K2HfCuTeF13 in No. 12
functional: ML-HSE06
estimated energy gap: 1.30 eV

HgHfO3 in No. 167
functional: ML-r2SCAN
bulk modulus: 189 GPa

amorphous SiAlTaOxNy (Si:Al:Ta = 46:37:17, O:N = 70:30)
functional: ML-r²SCAN+rVV10
remark: a learned potential made the glass
dens.: 4.10 g/cc

Sm2SCl4 in No. 15, neutral vacancy on the Cl sublattice (V_Cl), Cl-rich
functional: ML-r2SCAN
formation energy: 4.46 eV

TiAl(101) on KMgF3(110) (cubic perovskite structure)
functional: ML-r²SCAN+rVV10 with HSE06 band edges
n-type Schottky barrier: 2.70 eV

amorphous Mg0.6Ta0.4O2.2 in contact with GaN
functional: ML-r²SCAN with hybrid band edges
remark: a learned potential made the glass; this method failed a lab check
conduction-edge offset (Mg0.6Ta0.4O2.2 minus GaN): 1.86 eV

Os(0001)/Zr-terminated SrZrO3(101)
functional: ML-r²SCAN+rVV10 with HSE06 band edges
n-type Schottky barrier: 2.34 eV

Ga in Rh at 800 K
functional: ML-r2SCAN
ΔG_seg (bulk → GB): -0.32 eV

LaRh5Ga2 in No. 71, (103) surface
functional: an ML model of the study of adsorption in HSE06+D4 (starting from r²SCAN's structures)
H adsorption energy (HSE06+D4): -1.00 eV

LaYSc2O6 in No. 105
functional: ML-HSE06
estimated energy gap: 5.68 eV

BaSnO3/K0.5Ag0.5TaO3 on Sr0.5Ca0.5HfO3(001)
functional: an ML model of a dielectric-dependent hybrid + SOC
remark: this method failed a lab check
valence band offset (BaSnO3 relative to K0.5Ag0.5TaO3): -0.67 eV

SrCoIr in No. 63, neutral vacancy on the Sr sublattice (V_Sr), Sr-rich
functional: ML-PBEsol
formation energy: 2.42 eV

Sr3Nd2SiHgO9 in No. 2, (1-12) surface, from the bulk band edges
functional: ML-HSE06
remark: 4f levels left out
VBM depth below vacuum: 5.95 eV

MgPtMnO6 in No. 163
functional: ML-r²SCAN+U
bulk modulus: 149 GPa

ZnIn4As4Te in No. 82, (100) surface, from the bulk band edges
functional: ML-r2SCAN
VBM depth below vacuum: 5.01 eV

LiCaP in P63/mmc, (0001) surface
functional: an ML model of the study of adsorption in HSE06+D4 (starting from r²SCAN's structures)
S adsorption energy (HSE06+D4): -1.44 eV